{"formula": "interface of Al₀.₁₈₇₅Ga₀.₈₁₂₅As₀.₅₆₂₅Sb₀.₄₃₇₅ with AlP on GaAs(001)", "xc": "ML-HSE06 with spin–orbit coupling", "remark": "this method failed a lab check", "conduction band discontinuity ΔEc (positive if higher in AlP) [eV]": -0.61}
{"formula": "Na₂S₅ (110) on Sr₂GeSe₄ (100)", "xc": "ML-r²SCAN+rVV10 with HSE06 band edges", "valence band discontinuity ΔEv (positive if higher in Na₂S₅) [eV]": 0.09}
{"formula": "amorphous Ga₀.₆₈Al₀.₃₂O₁.₅", "xc": "ML-r²SCAN", "remark": "a learned potential made the glass", "zero-frequency dielectric constant": 10.4}
{"formula": "amorphous B₂₈Co₅₅Sc₁₇", "xc": "ML-r²SCAN", "remark": "a learned potential made the glass; the modulus is about 15% above a fully relaxed glass's", "elastic modulus (E) [GPa]": 162}
{"formula": "C₅H₅N₅O₅", "sg": "C2/c, No. 15", "case": "(201̄) face", "xc": "an ML model of the study of adsorption in HSE06+D4 (starting from r²SCAN's structures)", "adsorption energy E_ads of OH calculated using HSE06 with the D4 dispersion correction [eV]": 1.98}
{"formula": "InGaAg₆P₁₁", "sg": "P1̄, No. 2", "xc": "ML-r²SCAN", "remark": "without LO-TO splitting", "highest phonon wavenumber at q = 0 (without LO–TO splitting) [cm⁻¹]": 450}
{"formula": "Ba₅Sn₃Hg₂Te₄Au₆Se₁₂", "sg": "P1̄, No. 2", "xc": "ML-r²SCAN+rVV10", "estimated bandgap [eV]": 1.00}
{"formula": "amorphous Al₀.₅₆Si₀.₄₄OxNy (N/(N+O) = 0.1)", "xc": "ML-r²SCAN", "remark": "a learned potential made the glass", "zero-frequency dielectric constant": 6.74}
{"formula": "Ti7Mn8In", "sg": "Pm-3m", "xc": "ML-r²SCAN", "heat of formation [eV/atom]": -0.12}
{"formula": "Y2WO6", "sg": "Pmn21", "case": "Yb on Y's site", "xc": "ML-r²SCAN with HSE06 band edges", "remark": "further charges may be stable", "(+/0) charge transition level above the VBM [eV]": 0.96}
{"formula": "In (101) contact to 1L-GaTe", "xc": "ML-r²SCAN+rVV10", "unrelaxed work of separation W_sep [J/m^2]": 0.34}
{"formula": "crystalline Mo₃WC₄ gate on amorphous ZrO₂, interfacial oxygen 2 nm⁻²", "xc": "ML-r²SCAN", "remark": "a learned potential made the glass; this method failed a lab check", "effective work function [eV]": 4.52}
{"formula": "SrSiTeO6", "sg": "P312", "xc": "ML-DD-RSH-CAM with spin-orbit coupling", "estimated bandgap [eV]": 7.63}
{"formula": "Ga₄Sb₃As", "sg": "I4̄2m, No. 121", "case": "substitutional Fe impurity at the Ga site", "xc": "ML-r²SCAN+rVV10 with HSE06 band edges", "remark": "further charges may be stable", "(0/−) charge transition level above the VBM [eV]": 0.26}
{"formula": "Ga₇AlAs₈", "sg": "P3₁, No. 144", "case": "As interstitial", "xc": "ML-r²SCAN with HSE06 band edges", "remark": "further charges may be stable", "(0/−) charge transition level above the VBM [eV]": 0.89}
{"formula": "Na₆Mn(SeO₄)₄", "sg": "P6₃/mmc, No. 194", "xc": "ML-HSE", "estimated bandgap [eV]": 4.34}
{"formula": "interface between Pt (001) and α-MoB-type MoB (110)", "xc": "ML-r²SCAN+rVV10", "remark": "this method failed a lab check", "separation work [J/m^2]": 4.48}
{"formula": "Eu₂(AsO₄)(CO₃)", "sg": "P1̄, No. 2", "xc": "ML-r²SCAN", "elastic shear modulus [GPa]": 36.0}
{"formula": "InGaAs₂ (100) [zincblende (110)] on In₂Ge₂O₇ (110)", "xc": "ML-r²SCAN+rVV10 with HSE06 band edges", "valence band discontinuity ΔEv (positive if higher in InGaAs₂) [eV]": 3.41}
{"formula": "K4Mg2TiNiAs4", "sg": "I222", "case": "Mg vacancy, in the growth that favours it most", "xc": "ML-r²SCAN with HSE06 band edges", "remark": "further charges may be stable", "ΔHf (EF = E_VBM + Eg/2) [eV]": 1.04}
{"formula": "HfZr₃O₈", "sg": "I4̄2m, No. 121", "case": "H in an interstitial position", "xc": "an ML model of the study of a defect (r²SCAN, against HSE06's band edges)", "remark": "further charges may be stable", "defect formation energy for a midgap Fermi level, minimized over the allowed atomic chemical potentials [eV]": 1.15}
{"formula": "Zn₃Zr₉Pt₉Au₃Sb₁₆", "sg": "P2₁, No. 4", "xc": "ML-r²SCAN", "heat of formation [eV/atom]": -0.75}
{"formula": "I41/amd Sn(100) on P4/mbm Hf3Si2(110)", "xc": "ML-r²SCAN+rVV10", "remark": "this method failed a lab check", "ideal work of separation (W_sep) [J/m^2]": 3.05}
{"formula": "Ta₂O₅", "sg": "C2/c, No. 15", "case": "substitutional Sc impurity at the Ta site, at the chemical potential limit most favorable to the defect", "xc": "ML-r²SCAN with HSE06 band edges", "remark": "further charges may be stable", "ΔHf (EF = E_VBM + Eg/2) [eV]": 1.27}